ML-r²SCAN gives In$_2$Mg in P6$_3$/mmc a K$_0$ of 45.4 GPa. ML-r²SCAN on a learned potential's paths predicts that lanthanum vacancy migration in Pt$_2$La$_5$ in C2/c (path: the easiest) has a migration barrier E$_m$ of 0.62 eV. ML-r²SCAN gives W in dilute solid solution in body-centered cubic Re an enthalpy of solution from the pure element of -0.52 eV. ML-r²SCAN gives the BiAu$_2$Sr$_5$ (332) surface in I4/mcm a surface formation energy of 0.51 J/m². ML-r²SCAN predicts that Pd$_3$Ga$_3$Ca$_2$O$_{12}$F in P$\bar{1}$ has a predicted bandgap of 1.33 eV. ML-r²SCAN+rVV10 gives Li(110) on TaB(101) (CrB structure) (remark: this method failed a lab check) an ideal work of separation of 2.30 J/m². ML-r²SCAN+rVV10 with HSE06 band edges predicts that cubic Si (110) covered by cubic Rb$_2$SnCl$_6$ (110) has a valence-band offset (Rb$_2$SnCl$_6$ minus Si) of -2.91 eV. ML-r²SCAN+rVV10 predicts that Pt$_{0.61}$N$_{0.39}$ glass (density 2.156 g/cm³) (remark: a learned potential made the glass) has a per-atom formation energy of 0.15 eV/atom. ML-r²SCAN predicts that Pd$_8$Ru$_8$Sc$_{15}$Si in F$\bar{4}$3m has a K$_0$ of 143 GPa. ML-r²SCAN gives the GaBa$_6$Ge$_2$ (010) surface in Immm a surface formation energy of 0.40 J/m². an ML model of a learned potential gives amorphous Si55La38Sc7 oxide a specific mass of 4.10 g/cm³. ML-r²SCAN predicts that Na4SrN2 in I41/amd has a heat of formation of -0.11 eV/atom. ML-r²SCANh predicts that MoRb4S5 in P21 (remark: without LO-TO splitting) has an ω$_{max}$(Γ) of 453 1/cm. ML-r²SCAN+rVV10 gives silicon aluminum magnesium lanthanum oxynitride glass (Si$_{0.57}$Al$_{0.21}$Mg$_{0.13}$La$_{0.09}$O$_{0.951}$N$_{0.512}$) (remark: a learned potential made the glass) a gravimetric density of 3.29 g/cm³. ML-r²SCAN gives the (100) surface of CaNbRh2 in P4/mmm a surface formation energy of 1.54 J/m². ML-GGA-PBEsol predicts that Cu$_3$Nb in I4/mmm has an intrinsic resistivity at 300 K of 16.5 μΩ cm. ML-r²SCAN predicts that CrHgIO$_6$ in Cm has a static relative permittivity of 12.4. ML-r²SCAN predicts that Li$_3$In$_3$Si$_5$Ag$_2$Bi$_2$Te$_{20}$ in P1 (temperature: 300) has a κ$_L$ (avg., isotopically pure, 300 K, r2SCAN-BTE) of 0.57 W m-1 K-1. ML-r²SCAN gives the (110) surface of PdAs in P2 an electron work function of 4.93 eV. an ML model of the study of adsorption in HSE06+D4 (starting from r²SCAN's structures) gives the (21-31) surface of Hf2Zr3PIrAu in P-6m2 a H adsorption energy (HSE06+D4) of -1.39 eV. ML-r²SCAN gives an amorphous SiO$_2$–HfO$_2$ dielectric stack incorporating a layer of Th–Nb–O with cation fractions of 75% Th and 25% Nb (remark: a learned potential made the glass; this method failed a lab check; the HfO2 is largely crystalline) a shift in threshold voltage of -0.289 V. ML-r²SCAN gives BiCd$_{15}$Zn$_5$La$_{24}$As$_3$ in I4mm a shear modulus of elasticity of 23.0 GPa. ML-r²SCAN gives WPd$_2$MgBa$_6$O$_{12}$ in Cmmm (remark: without LO-TO splitting) an ω$_{max}$(Γ) of 761 1/cm. ML-r²SCAN+rVV10 with HSE06 band edges gives the Fe (110)–ML PbI$_2$ interface (remark: this method failed a lab check) an electron injection barrier of 0.66 eV.